- Pt3Ag3Cu2 (Pmmm): ML-DFT (r2SCAN) Young's modulus 135 GPa
- Ni8AuCu2Y4 (I-42m): ML-DFT (r2SCAN) wavelength (dip in reflectance) 454 nm
- Al31InN32 (P-43m): ML-hybrid DFT (HSE06) volume 10 Å³/atom
- MgZr(PO4)2·4H2O (P-1): ML-r2SCAN shifted to the HSE06 gap refractive index at long wavelengths 1.60
- Ba2LaMg2Al7Ga6 (R-3m): ML-DFT (r2SCAN) reflectance (633 nm) 66 %
- BiSnY2Ba (P2_1/m): ML-r2SCAN+rVV10 transverse sound speed 1.9 km/s
- Hf4AgPd3La2 (P-4m2): ML-DFT (r2SCAN) states at the Fermi level 0.8 per eV per atom
- CrSb(10-10) on Li2AgSb(100): ML-r2SCAN+rVV10 interface dipole 1.6 eV